Q: What does ML-DFT-r2SCAN give for the (10-10) facet of Ba3Y5InGa9Pd10 (No. 191)?
A: The electron work function is 3.15 eV.

Task: estimate the ML-DFT-r2SCAN result for the (20-21) facet of ThTaGe3 (No. 194).
Answer: electron work function 4.05 eV